Estimated by a model fitted to DFT

rhombohedral B13C2 (01-15) with a hexagonal SrPd5 (10-10) overlayer by ML-estimated r2SCAN+rVV10 => W_sep 3.7 J m⁻²
R-3c GaF3(01-12) on R-3m MgCN2(01-12) by ML-estimated r2SCAN+rVV10 => W_sep 0.8 J m⁻²
hexagonal Nb4AlC3 (0001) with a hexagonal Nb5N6 (0001) overlayer by ML-estimated r2SCAN+rVV10 => W_sep 2.2 J m⁻²
P63/mmc Li3As(10-10) on Pnma SnS(100) by ML-estimated r2SCAN+rVV10 => W_sep 0.5 J m⁻²